Task: estimate the ML-r²SCAN result for monoclinic ZnIn4Al2SiP8 [P2].
Answer: optical dielectric constant calculated with r2SCAN 9.0

Q: What does ML-r2SCANh give for CdZn2(BO3)2 [P1]?
A: The electronic contribution to the dielectric constant is 3.05.

Task: estimate the ML-HSE06 result for orthorhombic antimony tetroxide [Pnna].
Answer: electronic contribution to the dielectric constant 4.52

Q: What does ML-r2SCAN+U give for hexagonal Sr2Bi2Mo5O16 [P6_3mc]?
A: The electronic contribution to the dielectric constant is 5.87.

Q: What does ML-HSE06 give for Ba3Ga3SbGe2O14 [P321]?
A: The electronic contribution to the dielectric constant is 3.22.

Q: What does ML-HSE06 give for orthorhombic Rb2HgGe [Cmcm]?
A: The electronic contribution to the dielectric constant is 8.2.

Q: What does ML-r²SCAN give for triclinic MnFeHfN3 [P1]?
A: The electronic contribution to the dielectric constant is 12.6.

Task: estimate the ML-HSE06 result for Ca3Y2CdSe6S [P-43m].
Answer: electronic contribution to the dielectric constant 5.37

Q: What does ML-r²SCAN give for trigonal LuAP [P3_1]?
A: The optical dielectric constant calculated with r2SCAN is 3.61.

Q: What does ML-r²SCAN give for tetragonal Ra2MgF6 [I4/mmm]?
A: The electronic contribution to the dielectric constant is 2.44.

Task: estimate the ML-r2SCAN and r2SCAN+rVV10 result for trigonal Sr3Mg2Cu2Sb4 [P-3m1].
Answer: electronic contribution to the dielectric constant 10.5

Q: What does ML-r²SCAN give for triclinic LiCaGa3SnSb2As2 [P1]?
A: The optical dielectric constant calculated with r2SCAN is 14.5.

Q: What does ML-r²SCAN give for Mg2PBr [Pna21]?
A: The optical dielectric constant calculated with r2SCAN is 4.43.

Task: estimate the ML-r2SCAN and r2SCAN+rVV10 result for Ag3VSe2S2 [Cmm2].
Answer: electronic contribution to the dielectric constant 5.77

Q: What does ML-HSE06 give for monoclinic PbSr2O4 [C2/m]?
A: The electronic contribution to the dielectric constant is 3.93.

Q: What does ML-r²SCAN give for monoclinic CaTi4O9 [C2]?
A: The electronic contribution to the dielectric constant is 4.98.

Q: What does ML-HSE06 give for monoclinic K2LiInMo3O12 [P2_1]?
A: The electronic contribution to the dielectric constant is 2.85.

Q: What does ML-r²SCAN give for CaPaNbAgI6Cl6 [C2/c]?
A: The optical dielectric constant calculated with r2SCAN is 4.35.

Task: estimate the ML-r²SCAN result for orthorhombic Ga3GeSbAs2 [Imm2].
Answer: optical dielectric constant calculated with r2SCAN 14.4

Task: estimate the ML-r²SCAN result for trigonal KBSiO4 [P321].
Answer: optical dielectric constant calculated with r2SCAN 2.55

Task: estimate the ML-r²SCAN result for Be6MoSO12 [R3].
Answer: electronic contribution to the dielectric constant 3.40

Q: What does ML-HSE06 give for orthorhombic SrBi4O7 [Pmn2_1]?
A: The electronic contribution to the dielectric constant is 4.65.

Task: estimate the ML-r2SCANh result for tetragonal CuRuTaO6 [P4_2nm].
Answer: electronic contribution to the dielectric constant 9.9

Q: What does ML-HSE06 give for hexagonal HfZr2N4 [P6_3/mmc]?
A: The electronic contribution to the dielectric constant is 8.5.

Q: What does ML-r²SCAN give for triclinic CdLaPO5 [P-1]?
A: The electronic contribution to the dielectric constant is 3.45.

Q: What does ML-r²SCAN give for triclinic lead pyrophosphate [P-1]?
A: The electronic contribution to the dielectric constant is 3.56.

Task: estimate the ML-r²SCAN result for rhombohedral Mg2HfZrO6 [R3].
Answer: electronic contribution to the dielectric constant 3.92

Q: What does ML-r²SCAN give for RbLiTi3Se2O13 [P2]?
A: The optical dielectric constant calculated with r2SCAN is 3.96.

Task: estimate the ML-HSE06 result for monoclinic GaZrF5 [C2/c].
Answer: electronic contribution to the dielectric constant 2.54

Task: estimate the ML-r2SCAN and r2SCAN+rVV10 result for monoclinic Ag2ZnSnTeS3 [Cm].
Answer: electronic contribution to the dielectric constant 8.2

Q: What does ML-r²SCAN give for triclinic CeHf3Th3ZrO16 [P-1]?
A: The optical dielectric constant calculated with r2SCAN is 4.87.

Task: estimate the ML-r²SCAN result for In3Si2GeC3N3 [P3m1].
Answer: optical dielectric constant calculated with r2SCAN 7.08